Properties predicted by machine learning for materials that may not exist

ML-r2SCAN meta-GGA run on YAlTe₃ (I4₁/acd, No. 142) finished: energy of formation = -1.08 eV/atom
ML-r2SCAN meta-GGA run on Ca₂MgPtO₆ (P2₁/c, No. 14) finished: plasma frequency = 1.23 eV
ML-r²SCAN+rVV10 run on Ga-terminated Ti₂GaC(0001) covered by Ru(0001) (remark: this method failed a lab check) finished: work of separation = 4.38 J/m²
ML-HSE06 hybrid DFT run on Ca(H₂PO₄)₂·H₂O (001) surface (P1̄, No. 2), from the bulk band edges finished: ionization energy = 8.78 eV
ML-r²SCAN+D3 run on amorphous S9Si6Te71Se14 (remark: a learned potential made the glass) finished: predicted gap without tail states = 1.02 eV
ML-DD-RSH-CAM run on Fe2NbO2(AsO3)2Br (P21), Br on O's site (remark: further charges may be stable) finished: transition level above valence band (0/-1) = 3.25 eV
ML-r²SCAN+rVV10 with HSE06 band edges run on hexagonal Cr₂AlC(0001)/rhombohedral CuAlO₂(011̄2) interface (remark: this method failed a lab check) finished: electron barrier = 1.51 eV
ML-r2SCAN meta-GGA run on SiPaO4 (Cmmm) finished: bulk modulus = 233 GPa
ML-r2SCAN meta-GGA run on V₃InGe₂ (110) surface (F4̄3m, No. 216) finished: surface energy = 1.32 J/m2
ML-r²SCAN+rVV10 with HSE06 band edges run on P-4m2 AlInAs2(100) [zincblende (110)] on P-3m1 MgI2(0001) finished: valence offset (film less substrate) = 1.56 eV
ML-r2SCAN meta-GGA run on CaAu5 (P6/mmm) finished: phonon-limited resistivity at 300 K = 12.6 μΩ cm
ML-r2SCAN meta-GGA run on BiGaSb₂O₈ (C2/c, No. 15), V_{O}⁰ defect, O-rich regime finished: defect formation energy = 3.20 eV
ML-r²SCAN+U run on V(PO₄)F (P1̄, No. 2) finished: shear modulus = 51 GPa
ML-HSE06 hybrid DFT run on AcGaHfO₅ (C2/c, No. 15) finished: predicted band gap = 5.47 eV
ML-r²SCAN+rVV10 run on KCl(110) covered by Sb(0001) (remark: this method failed a lab check) finished: work of separation = 0.19 J/m²
ML-r²SCAN+D3 run on amorphous Ge18Ga22Te48Se12 (remark: a learned potential made the glass) finished: formation energy = -0.17 eV/atom